Estimated by a model fitted to DFT

formula	space group	case	functional	remark	result
hexagonal GaN	-	Mn on Ga's site next to Zn on Ga's site	ML-predicted HSE06	shallow levels aren't counted	E(+1/0) − E_VBM 0.86 eV
HfZrO4	Pc	1NN complex of C on the Hf sublattice with Si substituting for Zr, an ordered alloy	surrogate HSE06	shallow levels aren't counted	transition level above valence band (+3/+2) 0.73 eV
h-BN	P63/mmc	extra, interstitial F atom beside C at a N site	surrogate HSE06	shallow levels aren't counted	thermodynamic charge transition level (0/-1) from the valence band 3.09 eV
m-HfO2	-	Na_Hf substitution paired with Ta substituting for Hf	ML-estimated HSE06	shallow levels aren't counted	location of ε(-2/-3) above the valence band edge 5.26 eV
theta-Al2O3	-	As on O's site next to F on O's site	ML-estimated HSE06	shallow levels aren't counted	+4/+3 thermodynamic level (from VBM) 0.49 eV
zinc-blende InP	-	Al_In substitutional defect immediately neighbouring a single As atom replacing In	surrogate HSE06	shallow levels aren't counted	transition level above valence band (+1/0) 0.86 eV
silicon	-	interstitial vanadium neighboring a niobium substitutional	ML-predicted HSE06 hybrid DFT	shallow levels aren't counted	(+2/+1) charge transition level above the VBM 0.43 eV
α-quartz SiO2	P3221	Sc_Si-Cu_i complex	ML-HSE06	shallow levels aren't counted	transition level for 0/-2 relative to the VBM 6.69 eV
3C-SiC	F-43m	first-neighbour pair formed by substitutional Ge on the Si site and the O-on-C substitution	ML-predicted HSE06	shallow levels aren't counted	ε(+2/+1) − E_V 1.73 eV
β-Si3N4	-	nearest-neighbor pair of an extra, interstitial H atom and Se substituting for N	ML-predicted HSE06	shallow levels aren't counted	transition level above valence band (0/-2) 5.36 eV
wurtzite AlN	P63mc	Cl at a site normally held by N next to the Lu_Al substitutional defect	ML-HSE06	shallow levels aren't counted	position of the +2/+1 level above the VBM 4.53 eV
β-Ga2O3	C2/m	Si substituting for O and an interstitial Fe atom side by side	ML-predicted HSE06	shallow levels aren't counted	0/-1 charge-state transition energy above the VBM 3.61 eV
bixbyite In2O3	-	N on O's site next to S on O's site	estimated HSE06	shallow levels aren't counted	E(+1/-1) − E_VBM 2.43 eV
diamond	-	O at a site normally held by C paired with the Nb_C substitutional defect at nearest-neighbour distance	ML-predicted HSE06	shallow levels aren't counted	transition level above valence band (0/-1) 3.25 eV
InGaZnO4	P2/m	nearest-neighbor pair of a Mn_i interstitial and W at a Ga site, an ordered alloy	ML-estimated HSE06	shallow levels aren't counted	E(+1/0) − E_VBM 2.93 eV
cubic Y2O3	Ia-3	interstitial Be next to interstitial Li	ML-predicted HSE06	shallow levels aren't counted	thermodynamic charge transition level (0/-1) from the valence band 5.47 eV
rutile SnO2	-	Lu on Sn's site next to interstitial Li	ML-predicted HSE06	shallow levels aren't counted	+1/0 level relative to the VBM 0.36 eV
orthorhombic Si2N2O	-	1NN complex of F on the O sublattice with La occupying one Si site	ML-predicted HSE06	shallow levels aren't counted	transition level above valence band (+1/0) 0.83 eV